ML-r2SCAN+rVV10 gives the monolayer GaSe/Bi(01-12) interface an ideal work of separation (unrelaxed) of 0.3 J m⁻².

ML-r2SCAN+rVV10 gives the monolayer arsenene/TaN(100) interface an ideal work of separation (unrelaxed) of 2.3 J m⁻².

ML-r2SCAN predicts that Al3Ba8Nb3Pt2 (P1, no. 1) has an intrinsic resistivity at 300 K of 197 micro-ohm cm.

ML-r2SCAN predicts that Fe2Ga2NSc (P4/mmm, no. 123) has a formation energy of -0.5 eV atom⁻¹.